Approximate values from a learned model for possibly hypothetical materials (not calculations).

[ML-HSE06] ordered Ba₀.₅Ca₂.₅RaTe₄ (space group P-1): predicted band gap = 2.35 eV
[ML-r2SCAN+rVV10] At6 Hf2 I12 In5 Sb1 (space group P-1): hole mass = 1.24 m_e
[ML-r2SCAN] Ga₃Lu/HfO₂ (remark: a learned potential made the glass): unrelaxed work of separation = 1.91 J/m²
[ML-r2SCAN with HSE06 band edges] B1 Bi3 O9 Se1 (space group P6₃), substitutional C impurity at the O site (CO) (remark: further charges may be stable): transition level above valence band (0/-1) = 2.24 eV
[ML-HSE06+SOC] GaAs₁₋ₓSbₓ (x = 0.8125)/InₓGa₁₋ₓSb (x = 0.125) heterojunction, coherently strained to (001)-oriented InP (remark: this method failed a lab check): hole barrier from the first layer into the second = -0.21 eV
[ML-r2SCAN with HSE06 band edges] ZrRuSi in contact with AlN(000-1) (remark: this method failed a lab check): electron barrier = 2.37 eV
[ML-r2SCAN+rVV10] double-layer TiVSe₄ (remark: this method failed a lab check): work of separation = 0.349 J/m²
[ML-r2SCAN] MoTi/ZrO₂ (remark: a learned potential made the glass): unrelaxed work of separation = 3.88 J/m²
[ML-r2SCAN+rVV10 with HSE06 band edges] Fd-3m TiW(110) [bcc (110)] on Pnma CaZrO3(001) (remark: this method failed a lab check): electron barrier = 0.92 eV
[ML-r2SCAN with HSE06 band edges] Ag1 Sc1 Se2 (space group P-3m1), substitutional Bi impurity at the Se site (BiSe) (remark: further charges may be stable): transition level above valence band (0/-1) = 0.36 eV
[ML-r2SCAN] crystalline Ta3ZrN4 on amorphous Al2O3 with 4.5 O/nm² between them (remark: a learned potential made the glass; this method failed a lab check): effective work function = 4.78 eV
[ML-DD-RSH-CAM] Cs2S3 (space group Cmc21), Br on S's site (remark: further charges may be stable): transition level above valence band (0/-1) = 1.96 eV
[ML-r2SCAN+U] In1 Mn2 O5 (space group Cmcm): plasma frequency = 2.11 eV
[ML-r2SCAN] Fe3 Ge2 Sr1(0001) slab (space group P6₃/mmc): work function = 2.41 eV
[ML-r2SCAN+rVV10 with HSE06 band edges] cubic Ac(111)/hexagonal Sc₂O₂S(0001) contact (remark: this method failed a lab check): electron barrier = 0.35 eV
[ML-r2SCAN+U] P3 Rb2 Te11 Zn1 (space group P2₁/c): mean electron mass = 1.20 m_e